* Zr0.88Ti0.12 glass: ML-r2SCAN meta-GGA (remark: a learned potential made the glass) formation energy 0.14 eV atom⁻¹
* In2Ni3Al9 (C2/c): ML-r2SCAN meta-GGA heat of formation -0.27 eV atom⁻¹
* film of Co(0001) on LaInO3(010) (orthorhombic perovskite structure): ML-r²SCAN+rVV10 with HSE06 band edges n-type barrier height 1.77 eV
* interface of β-Al1.25In0.5Ga0.25O3 with β-In0.25Al0.75GaO3 on a (001) β-Ga2O3 substrate: an ML model of a dielectric-dependent hybrid with spin–orbit coupling (remark: this method failed a lab check) conduction band step from the first layer to the second layer 0.00 eV
* film of Na(110) on TiAl-terminated Ti3AlC(001) (antiperovskite structure): ML-r²SCAN+rVV10 (remark: this method failed a lab check) ideal work of separation (W_sep) 0.99 J/m²
* Er5Pd2In4 (Pbam): ML-r2SCAN meta-GGA Drude plasma frequency 3.03 eV
* CuCoSi (P-1), neutral V_{Si}, Si-rich growth conditions: ML-r2SCAN meta-GGA E_form 1.94 eV
* AuSn5P4 (I4/mmm): ML-r2SCAN meta-GGA modulus of elasticity in shear 38.3 GPa
* 1L-MoSSe (S side down) supported on HfSiS: ML-r²SCAN+rVV10 with HSE06 band edges (remark: this method failed a lab check) n-type barrier height 0.48 eV
* La2O3 (lanthanum(III) oxide) (Ia-3), Mg_{La}: ML-PBE0 (remark: further charges may be stable) (0/1−) thermodynamic transition level above the valence band edge 1.34 eV
* Tm(SO4)(OH) (P21/c): ML-r2SCAN meta-GGA K0 89 GPa
* YMg(110) contact on Bi2GeTe4(0001): ML-r²SCAN+rVV10 with HSE06 band edges (remark: this method failed a lab check) n-type barrier height -0.34 eV
* BaSr2SnSeS3 (Cm): ML-r²SCAN+rVV10 K0 43.2 GPa
* TaC(100) contact on MgSb2O6(001): ML-r²SCAN+rVV10 with HSE06 band edges (remark: this method failed a lab check) n-type barrier height 0.32 eV
* ZnPdUO6 (Pc): ML-r²SCAN+U K0 165 GPa
* PdBi2 on AlAs(110): ML-r²SCAN with HSE06 band edges (remark: this method failed a lab check) n-type barrier height 0.98 eV